Surrogate-model predictions

Compound & Theory & Separation work [J/m2] \\
\hline
KNdTe$_{2}$(10-14) on Cu$_{3}$TaSe$_{4}$(110) & surrogate r²SCAN+rVV10 & 0.6 \\